Machine-learning estimates, not calculations

estimated r²SCAN+rVV10 predicts that cubic Au (100) deposited on tetragonal SrS$_{2}$ (112) (remark: this method failed a lab check: work of separation) has an ideal work of separation of 1.12 J m⁻². estimated r²SCAN+rVV10 predicts that Fdd2 Sr3As4(110) on Fm-3m CrN(100) has an ideal work of separation of 1.04 J m⁻². estimated r²SCAN+rVV10 predicts that cubic Ag (100) deposited on hexagonal CdBr$_{2}$ (0001) [4H polytype] (remark: this method failed a lab check: work of separation) has an ideal work of separation of 0.39 J m⁻². estimated r²SCAN+rVV10 predicts that trigonal Ti$_{3}$O (0001) deposited on cubic HoTl (100) has an ideal work of separation of 3.3 J m⁻². estimated r²SCAN+rVV10 gives W (110) [Im-3m] deposited on monoclinic MgV$_{2}$O$_{6}$ (10-1) (remark: this method failed a lab check: work of separation) an ideal work of separation of 2.35 J m⁻². estimated r²SCAN+rVV10 predicts that tetragonal TaAs (103) deposited on cubic YZn (110) has an ideal work of separation of 2.56 J m⁻². estimated r²SCAN+rVV10 gives cubic Ag (100) deposited on cubic Fe$_{3}$Al (110) an ideal work of separation of 2.78 J m⁻². estimated r²SCAN+rVV10 predicts that tetragonal Nb$_{3}$Si$_{2}$ (100) deposited on cubic TmIn$_{3}$ (110) has an ideal work of separation of 2.81 J m⁻². estimated r²SCAN+rVV10 predicts that a Ru (0001)/Li$_{2}$CO$_{3}$ (001) stack (remark: this method failed a lab check: a work of adhesion's change between two substrates) has an ideal work of separation of 0.46 J m⁻². estimated r²SCAN+rVV10 gives cubic CoSi$_{2}$ (111) deposited on tetragonal Sr$_{3}$Ti$_{2}$O$_{7}$ (001) (remark: this method failed a lab check: work of separation) an ideal work of separation of 1.08 J m⁻². estimated r²SCAN+rVV10 gives tetragonal SrS$_{2}$ (112) deposited on monoclinic MgV$_{2}$O$_{6}$ (001) an ideal work of separation of 0.72 J m⁻². estimated r²SCAN+rVV10 gives cubic GaN (100) deposited on tetragonal Ba$_{2}$PbO$_{4}$ (110) an ideal work of separation of 2.7 J m⁻². estimated r²SCAN+rVV10 predicts that Pm-3m TbMg(100) on P63/mmc Pr(0001) has an ideal work of separation of 1.94 J m⁻². estimated r²SCAN+rVV10 predicts that cubic RbAu (100) deposited on tetragonal Sr$_{2}$TiO$_{4}$ (001) has an ideal work of separation of 0.48 J m⁻². estimated r²SCAN+rVV10 predicts that monoclinic Ni$_{3}$Sn$_{4}$ (100) deposited on orthorhombic CaTiO$_{3}$ (010) (remark: this method failed a lab check: work of separation) has an ideal work of separation of 1.34 J m⁻². estimated r²SCAN+rVV10 predicts that Pm-3m MgAu(100) on P213 RhSi(110) has an ideal work of separation of 2.47 J m⁻². estimated r²SCAN+rVV10 gives hexagonal Ta$_{5}$N$_{6}$ (0001) deposited on cubic YB$_{6}$ (111) an ideal work of separation of 2.2 J m⁻². estimated r²SCAN+rVV10 gives cubic ThP (100) deposited on tetragonal Ba$_{4}$Sb$_{2}$O (001) (remark: this method failed a lab check: work of separation) an ideal work of separation of 0.6 J m⁻². estimated r²SCAN+rVV10 gives hexagonal Ti$_{2}$AlC (0001) deposited on orthorhombic YGe$_{3}$ (001) an ideal work of separation of 3.52 J m⁻². estimated r²SCAN+rVV10 predicts that C2/m Sr2Ru3O10(10-1) on P21/m ZrSe3(001) (remark: this method failed a lab check: work of separation) has an ideal work of separation of 0.44 J m⁻². estimated r²SCAN+rVV10 gives cubic AgBr (100) deposited on cubic GaSb (100) an ideal work of separation of 0.67 J m⁻². estimated r²SCAN+rVV10 gives cubic RuTe$_{2}$ (110) deposited on orthorhombic In$_{4}$Te$_{3}$ (010) an ideal work of separation of 0.74 J m⁻². estimated r²SCAN+rVV10 gives an Ir (111)/TiAl-terminated Ti$_{3}$AlN (111) stack (remark: this method has passed no lab check, and failed one on pairs that react) an ideal work of separation of 5.98 J m⁻². estimated r²SCAN+rVV10 predicts that P4/mcc NbTe4(110) on Immm LiC(101) (remark: this method failed a lab check: work of separation) has an ideal work of separation of 0.23 J m⁻².